# Surrogate-model predictions for known or invented materials

When the (151) face of Ag2SrSe2 (Cmmm, No. 65) (from the bulk band edges) is calculated with ML-r²SCAN, the E_vac − E_VBM is 4.68 eV. We ran ML-r2SCAN with HSE06's shift on amorphous 78SiO2·16ZnO·6TiO2 (remark: a learned potential made the glass; this method failed a lab check) and found that its estimated optical band gap (Tauc) is 4.80 eV. We ran ML-r2SCAN+rVV10 on Br and C on each other's sites in C11H11BrO2 (P-1) (charge: 0) and found that its E_f (close antisite pair) is 3.13 eV. We ran ML-HSE06 with spin–orbit coupling on Al0.1875Ga0.8125As/AlAs0.3125Sb0.6875 on GaAs(110) (remark: this method failed a lab check) and found that its ΔE_v (Al0.1875Ga0.8125As relative to AlAs0.3125Sb0.6875) is -0.60 eV. We ran ML-r²SCAN on FeCr/a-HfO2 (remark: a learned potential made the glass) and found that its unrelaxed W_ad is 2.85 J m-2. When interstitial barium diffusion in SrBaSiSe4 (P21/m, No. 11) (ion charge: 2, path: the easiest) is calculated with ML-r2SCAN on a learned potential's paths, the activation barrier for hopping is 0.52 eV. We ran ML-r2SCAN+rVV10 on RbReO4 (Cm) and found that its G is 9.1 GPa. When Nb2GeRh (Cmce) is calculated with ML-PBEsol with spin–orbit coupling, the electron-phonon resistivity at 300 K is 46 micro-ohm cm. When RbBeN2H3 (P21/m, No. 11) is calculated with ML-r2SCAN+rVV10, the hole eff. mass is 2.07 m0. We ran ML-r2SCAN+U on Co6Cr2Ta2Ba10O27 (Amm2, No. 38) (at 300 K) and found that its monoisotopic lattice thermal conductivity is 3.6 W m⁻¹ K⁻¹. When R-3m Sb2Te3(0001) on R3m InSe(0001) is calculated with ML-r2SCAN+rVV10 with HSE06 band edges, the ΔE_v (Sb2Te3 relative to InSe) is 0.86 eV. When amorphous Fe55Co28Ge17 is calculated with ML-r²SCAN (remark: a learned potential made the glass), the density is 8.05 g/cm3. When two-layer MnIS is calculated with ML-r2SCAN+rVV10 (remark: this method failed a lab check), the work of separation is 0.273 J m-2. When a dilute Sb dopant in P (phosphorus) (R-3m, No. 166) is calculated with ML-r2SCAN+rVV10, the solution enthalpy referenced to the pure solute element is 0.90 eV. When K2PuSbTe4 (P2/m) is calculated with ML-HSE, the estimated bandgap energy is 1.52 eV. When the (114) surface of UCo2Si2 (I4/mmm) is calculated with ML-r²SCAN, the surface energy is 2.02 J m-2. When amorphous Si64As24Sb12 is calculated with ML-HSE (remark: a learned potential made the glass), the estimated bandgap without tail states is 1.78 eV. When VFr2Cl5F (I4mm, No. 107) is calculated with ML-r2SCAN+U, the hole eff. mass is 11.9 m0. When Cu2MnFe2P3O12 (C2/c, No. 15) is calculated with ML-r2SCAN+U, the estimated bandgap energy is 0.49 eV. We ran ML-r2SCAN+rVV10 on the interface between CuPd(110) and NaTaO3(120) (remark: this method failed a lab check) and found that its work of separation is 0.82 J m-2. When ZrO2Bi (P4/mmm, No. 123) is calculated with ML-r²SCAN, the Drude plasma frequency is 6.10 eV. We ran ML-r2SCAN and r2SCAN+rVV10 on Cs10In5B3Te25Au2 (P1) and found that its ε(0) is 10.1. We ran ML-r2SCAN+rVV10 with HSE06 band edges on P63/mmc Hf(0001) on R-3m CsICl2(01-12), fit 3 (remark: this method failed a lab check) and found that its electron injection barrier is 1.92 eV. When P63/mmc C(0001) grown on Fm-3m CaO(100) is calculated with ML-r2SCAN+rVV10 (remark: this method failed a lab check), the work of separation is 0.38 J m-2. When the interface between CuZn(110) and Mo-terminated MoB2(0001) is calculated with ML-r2SCAN+rVV10 (remark: this method failed a lab check), the work of separation is 3.98 J m-2. We ran ML-r²SCAN on CoGaV3 (Amm2, No. 38) and found that its G is 86 GPa. We ran ML-HSEsol on Rh2MgC2 (P42/nmc, No. 137) and found that its ΔH_f is 0.03 eV/atom. When amorphous Si57Al26Y17 oxynitride with 12% N is calculated with ML-r²SCAN (remark: a learned potential made the glass), the E_form is -2.86 eV/atom. When K3Na9V3AsO16 (C2/m) (at 300 K) is calculated with ML-r²SCAN, the monoisotopic lattice thermal conductivity is 1.17 W m⁻¹ K⁻¹. When TaSi/a-SiO2 is calculated with ML-r²SCAN (remark: a learned potential made the glass), the unrelaxed W_ad is 0.70 J m-2. We ran ML-r²SCAN on the (311) face of ordered K2Te0.5S0.5 (P4/mmm, No. 123) and found that its surface energy is 0.24 J m-2. We ran ML-r2SCAN with HSE06 band edges on N on Ge's site in GeSi2N4 (P-3m1) (remark: further charges may be stable) and found that its acceptor ionization energy (-/0) is 2.38 eV.